Machine-learning estimates, not calculations

| Formula | Method | Remark | Result |
|---|---|---|---|
| α-W (100)/CaSe (100) | estimated r²SCAN+rVV10 | this method failed a lab check: work of separation | separation work 1.3 J m-2 |
| Ti5Si3 (10-10)/Ag2O3 (010) | estimated r²SCAN+rVV10 | this method failed a lab check: work of separation | separation work 10.5 J m-2 |
| Pd (111)/LaSe (100) | estimated r²SCAN+rVV10 | - | separation work 3 J m-2 |
| KAs (001)/SnSe2 (0001) | estimated r²SCAN+rVV10 | - | separation work 0.6 J m-2 |
| Ni (001)/ReB2 (11−20) (rhenium diboride structure) stack | estimated r²SCAN+rVV10 | this method has passed no lab check, and failed one on pairs that react | ideal work of separation (W_sep) 4.9 J m-2 |
| Pnnm NiSb2(101) on Fm-3m Rh(110) | estimated r²SCAN+rVV10 | - | separation work 3.2 J m-2 |
| NiAs (10-11)/Cu (100) | estimated r²SCAN+rVV10 | - | separation work 2.6 J m-2 |
| SrHg (111)/CrB4 (100) | estimated r²SCAN+rVV10 | - | separation work 2.3 J m-2 |
| NbSi2 (0001)/Te4O9 (0001) | estimated r²SCAN+rVV10 | this method failed a lab check: work of separation | separation work 1.7 J m-2 |
| β-MoTe2 (001)/NdPO4 (001) | estimated r²SCAN+rVV10 | this method failed a lab check: work of separation | separation work 0.3 J m-2 |
| Nb5Ge3 (101)/V2GaC (0001) | estimated r²SCAN+rVV10 | - | separation work 4.7 J m-2 |
| TiAl3 (001)/V3Ge (100) | estimated r²SCAN+rVV10 | - | separation work 3.6 J m-2 |
| VB2 (10-11)/Pt2Si (100) | estimated r²SCAN+rVV10 | - | separation work 2.9 J m-2 |
| Pm-3n V3Sn(110) on Cmc21 Sr2Nb2O7(010) | estimated r²SCAN+rVV10 | this method failed a lab check: work of separation | separation work 2.4 J m-2 |
| Ibam SiSe2(010) on P6/mmm Li3N(10-10) | estimated r²SCAN+rVV10 | - | separation work 0.3 J m-2 |
| Ni (100)/W2C (111) | estimated r²SCAN+rVV10 | - | separation work 4.6 J m-2 |